# Properties predicted by machine learning for possibly hypothetical materials

When KZnH2Se2O6Cl (P2/c) is calculated with ML-r²SCAN, the estimated minimum direct band gap is 4.93 eV.

We ran ML-r²SCAN on Cu2LaSb2 (Cmcm) and found that its interband ε_2 at 3 eV is 14.6.

We ran ML-r²SCAN on YSrGe4 (I-4m2) and found that its lowest-energy plasmon is 14.5 eV.

When Zr2Sm4Te5O5 (Pnma) (at T = 300 K) is calculated with ML-r²SCAN, the 100 × κ_C/(κ_P + κ_C) is 12.2.

When ScTaFe2O7 (P31m) is calculated with ML-r2SCAN+U, the estimated rate of change of the minimum vertical gap with the natural logarithm of volume is -0.65 eV.

We ran ML-r²SCAN on MnCu2Te2 (Cmc2_1) and found that its vibrational Helmholtz free energy at 298 K is -50 meV per atom.

We ran ML-r²SCAN on Ga3O4F (Cc) and found that its zero-point energy is 70.3 meV per atom.

We ran ML-r2SCAN+rVV10 with HSE06 band edges on P-3m1 MgBr2(0001) on P42/mnm SnO2(110) and found that its conduction band lineup (MgBr2 measured from SnO2) is 3.66 eV.